Machine-learning estimates, not calculations

| formula | theory | remark | work of separation [J/m²] |
|---|---|---|---|
| I4/mmm NbGa3(001) on I-4 ZnGa2Se4(100) | ML-predicted r2SCAN+rVV10 | this method failed a lab check: work of separation | 1.15 |
| Co(0001) coating on MoN(0001) (δ-MoN structure) | ML-predicted r2SCAN+rVV10 | this method has passed no lab check, and failed one on pairs that react | 3.57 |
| Mo$_{2}$C(010) [Pbcn]/ScAlN$_{2}$(010) [Pmc2$_{1}$] [wurtzite (10-10)] interface | ML-predicted r2SCAN+rVV10 | this method failed a lab check: work of separation | 2.82 |
| Ta(111) [Im$\bar{3}$m]/In(110) [I4/mmm] interface | ML-predicted r2SCAN+rVV10 | - | 3.03 |
| Cmcm YGe(010) on I4/mmm Pt2Si(101) | ML-predicted r2SCAN+rVV10 | - | 2.64 |
| P4/mbm YB4(001) on Fm-3m NbC(100) | ML-predicted r2SCAN+rVV10 | - | 2.34 |
| Mo$_{2}$C(101) [Pbcn]/DyCl$_{3}$(001) [Cmcm] interface | ML-predicted r2SCAN+rVV10 | this method failed a lab check: work of separation | 1.04 |
| PtSi(101) [Pnma]/CoSi$_{2}$(110) [Fm$\bar{3}$m] interface | ML-predicted r2SCAN+rVV10 | - | 3.29 |
| Mo(110) [Im$\bar{3}$m]/VB(010) [Cmcm] interface | ML-predicted r2SCAN+rVV10 | - | 6.09 |
| YMg(100) [Pm$\bar{3}$m]/PrPt$_{2}$(110) [Fd$\bar{3}$m] interface | ML-predicted r2SCAN+rVV10 | - | 3.49 |
| Immm Nb3B4(001) on Pnma Sr2Ge(001) | ML-predicted r2SCAN+rVV10 | this method failed a lab check: work of separation | 1.87 |
| Ni(001) coating on GaN(11$\bar{2}$0) (wurtzite structure) | ML-predicted r2SCAN+rVV10 | this method failed its lab check | 2.69 |